Machine-learning estimates, not calculations

Q: What does estimated HSE06 give for the nearest-neighbour configuration of substitutional Ca on the Al site and the Cl interstitial in α-Al2O3 in R-3c (remark: shallow levels aren't counted)?
A: The +3/+2 level, VBM-referenced is 0.12 eV.

Q: What does ML-predicted HSE06 give for the first-neighbour pair formed by the Li_i defect and one Cl atom in place of a host O atom in MgO in Fm-3m?
A: The binding energy evaluated at mid-gap is -0.35 eV.

Task: estimate the ML-HSE06 result for Lu on Hf's site next to Mn on Hf's site in monoclinic HfO2 in P21/c.
Answer: binding energy (positive if they attract) (Fermi level at the host's own trapped hole's level) 0.2 eV

Task: estimate the ML-HSE06 result for Ge in place of one Ga atom next to a Cu_i interstitial in wurtzite GaN (remark: shallow levels aren't counted).
Answer: transition level above valence band (+2/0) 2.55 eV

Q: What does surrogate HSE06 give for the F_Si-Sc_Ge complex in zinc-blende SiGe in F-43m (an ordered alloy) (remark: shallow levels aren't counted)?
A: The transition level above valence band (0/-1) is 0.88 eV.

Q: What does ML-predicted HSE06 give for the F_i-N_i pair in α-quartz SiO2 (remark: shallow levels aren't counted)?
A: The ε(+1/0) referenced to the valence band edge is 1.96 eV.

Task: estimate the ML-estimated HSE06 result for substitutional P on the Ti site adjacent to one P atom in place of a host Ti atom in anatase TiO2 in I41/amd (remark: shallow levels aren't counted).
Answer: +2/0 charge-state transition energy above the VBM 3.51 eV

Q: What does ML-predicted HSE06 give for the Ge-on-Hf substitution next to an interstitial Li atom in Hf0.5Zr0.5O2 in hafnia's polar orthorhombic form, with Hf and Zr in alternate (001) planes?
A: The stabilization energy of the pair in Ge_Hf(-2) + Li_i(+1) → Ge_Hf–Li_i(-1) is 0.86 eV.